Estimated by a model fitted to DFT

Mg(10$\bar{1}$0)/B$_{6}$As(10$\bar{1}$1) interface by surrogate r2SCAN+rVV10 (remark: this method failed a lab check: work of separation) → ideal work of separation 2.55 J/m²
AcH$_{2}$(111)/Ag(110) interface by surrogate r2SCAN+rVV10 → ideal work of separation 1.59 J/m²
AlAs(110)/AlInAs$_{2}$(001) [zincblende (100)] interface by surrogate r2SCAN+rVV10 → ideal work of separation 0.82 J/m²
Co$_{2}$Si(001)/Zn$_{2}$SnO$_{4}$(010) [spinel (110)] interface by surrogate r2SCAN+rVV10 (remark: this method failed a lab check: work of separation) → ideal work of separation 2.94 J/m²
CuTe(001)/PbTi$_{3}$O$_{7}$(100) interface by surrogate r2SCAN+rVV10 (remark: this method failed a lab check: work of separation) → ideal work of separation 0.26 J/m²
I4/mcm Ba3SiO5(112) on Fm-3m GeTe(110) by surrogate r2SCAN+rVV10 → ideal work of separation 0.44 J/m²
YB$_{4}$(100)/NdSe(100) interface by surrogate r2SCAN+rVV10 → ideal work of separation 1.75 J/m²
YSb(100)/FePt(001) interface by surrogate r2SCAN+rVV10 → ideal work of separation 2.71 J/m²
R-3m Tl2O(0001) on R-3m KDyS2(10-14) by surrogate r2SCAN+rVV10 → ideal work of separation 0.38 J/m²
C2/m Ga4GeO8(20-1) on P63mc MgTe(10-10) by surrogate r2SCAN+rVV10 → ideal work of separation 0.86 J/m²
TaN(10$\bar{1}$0) (P$\bar{6}$m2)/Zr$_{3}$Te(100) interface by surrogate r2SCAN+rVV10 → ideal work of separation 2.55 J/m²
Ta$_{3}$S$_{2}$(010)/Ni$_{2}$Si(001) interface by surrogate r2SCAN+rVV10 → ideal work of separation 1.12 J/m²
Bi$_{2}$O$_{2}$Te(101)/CdCl$_{2}$(0001) interface by surrogate r2SCAN+rVV10 → ideal work of separation 0.28 J/m²
AgAlSe$_{2}$(101)/ZnF$_{2}$(110) interface by surrogate r2SCAN+rVV10 → ideal work of separation 0.45 J/m²
ZrH$_{2}$(101)/TmIn$_{3}$(100) interface by surrogate r2SCAN+rVV10 → ideal work of separation 1.89 J/m²
Ta(110)/Mn$_{2}$Au(103) interface by surrogate r2SCAN+rVV10 → ideal work of separation 3.92 J/m²
Ti$_{2}$Se(100)/LiC(011) interface by surrogate r2SCAN+rVV10 (remark: this method failed a lab check: work of separation) → ideal work of separation 1.4 J/m²
Pm-3m ScPt3(111) on I4/mcm Hf2Ge(112) by surrogate r2SCAN+rVV10 → ideal work of separation 4.22 J/m²
MgAl$_{2}$Se$_{4}$(0001)/LaNbO$_{4}$(22$\bar{1}$) interface by surrogate r2SCAN+rVV10 → ideal work of separation 0.58 J/m²
PtSn(10$\bar{1}$1)/NaYS$_{2}$(10$\bar{1}$1) interface by surrogate r2SCAN+rVV10 (remark: this method failed a lab check: work of separation) → ideal work of separation 1.37 J/m²
TaN(10$\bar{1}$1) (P$\bar{6}$m2)/TlBr(110) interface by surrogate r2SCAN+rVV10 (remark: this method failed a lab check: work of separation) → ideal work of separation 1.71 J/m²
Hf$_{2}$Te(001)/RbSmO$_{2}$(10$\bar{1}$4) interface by surrogate r2SCAN+rVV10 (remark: this method failed a lab check: work of separation) → ideal work of separation 1.13 J/m²
Ba$_{2}$MgWO$_{6}$(111)/SiSe$_{2}$(100) interface by surrogate r2SCAN+rVV10 → ideal work of separation 0.34 J/m²
monoclinic Al$_{2}$O$_{3}$(100)/BaZnF$_{4}$(010) interface by surrogate r2SCAN+rVV10 → ideal work of separation 0.74 J/m²
P63/mmc Zn(0001) on Pnma MoGe2(001) by surrogate r2SCAN+rVV10 → ideal work of separation 2.47 J/m²
W(110) on top of Pt-ended PtCoO$_{2}$(0001) by surrogate r2SCAN+rVV10 (remark: this method has passed no lab check, and failed one on pairs that react) → ideal work of separation 6.87 J/m²
Cu(111)/NaN$_{3}$(01$\bar{1}$2) interface by surrogate r2SCAN+rVV10 (remark: this method failed a lab check: work of separation) → ideal work of separation 0.5 J/m²
Fd-3m LaNi2(110) on Fm-3m Co(111) by surrogate r2SCAN+rVV10 → ideal work of separation 3.29 J/m²
Rh(001) on TaB(111) (CrB structure) by surrogate r2SCAN+rVV10 (remark: this method has passed no lab check, and failed one on pairs that react) → ideal work of separation 5.81 J/m²
BaCO$_{3}$(001)/cubic GaN(111)B interface by surrogate r2SCAN+rVV10 → ideal work of separation 1.22 J/m²
TiAl$_{3}$(101)/FeSn(0001) interface by surrogate r2SCAN+rVV10 → ideal work of separation 3.41 J/m²
Ir(111) on B-ended YB2(0001) (aluminium diboride structure) by surrogate r2SCAN+rVV10 (remark: this method has passed no lab check, and failed one on pairs that react) → ideal work of separation 5.51 J/m²